- Tc₃NpC₂ [#187], (101̄1) surface plane: ML-r²SCAN surface energy per unit area 2.40 J/m^2
- VNi3 on AlGaAs2(110): ML-r2SCAN with HSE06 band edges (remark: this method failed a lab check) E_c − E_F at the interface 0.82 eV